* rhombohedral Ru4Mo2Bi2Rb4O15 [#166]: ML-r2SCAN magnetic moment 0.000 Bohr magnetons per atom